platinum germanide (Pt5Ge2) [P63/mmc, #194] was studied in ML-r²SCAN, where its predicted E_g equals 0.00 eV.
Within ML-HSE06, on the structure from r2SCAN+U, La2InSn2GePdO12 [P-1] is found to have an ion-clamped dielectric constant of 4.40.
Within ML-r2SCAN+rVV10, the hydrogen–nitrogen anti-site defect pair in C14H16N2S [P-1, #2] (charge: 0) is found to have a close anti-site pair energy of 1.07 eV.
Within ML-r2SCAN+rVV10, Tl2Rb2KCsI6 [P4/mmm, #123] (remark: without LO-TO splitting) is found to have a top zone-centre optical mode of 117 cm^-1.
the InGaAs (In content 50%)/In0.3125Al0.6875As0.875P0.125 heterojunction, (001) orientation, at the in-plane lattice constant of GaAs0.9375Sb0.0625 was studied in ML-HSE06 + SOC (remark: this method failed a lab check), where its VBO (In0.5Ga0.5As relative to In0.3125Al0.6875As0.875P0.125) equals 0.48 eV.
Within ML-r2SCAN+rVV10, non-crystalline CaO-HfO2 (47 mol% HfO2, balance CaO) (remark: a learned potential made the glass) is found to have a density of 6.14 g/cm3.
Within ML-r²SCAN, Ti8Mo6IrRh [Amm2] is found to have a plasma energy of 4.81 eV.
Within ML-HSE06, KRbGeS3 [C2/m, #12] is found to have an ion-clamped dielectric constant of 3.45.
Within ML-HSE06, indium tin oxide (In2Sn2O7) [Fd-3m, #227] is found to have a predicted E_g of 2.42 eV.
Te on As's site in MgAs2 [I4122] was studied in ML-DD-RSH-CAM (remark: further charges may be stable), where its (1+/0) CTL above the VBM equals 1.58 eV.
Within ML-HSE06 + SOC, the AlGaN (Al content 12.5%)/GaAs heterojunction, (0001) orientation, at the in-plane lattice constant of GaN (remark: this method failed a lab check) is found to have a VBO (Al0.125Ga0.875N relative to GaAs) of -0.98 eV.
Within ML-r2SCAN+U, MnAgAsO4 [Pnma, #62] is found to have a bulk modulus B_0 of 101 GPa.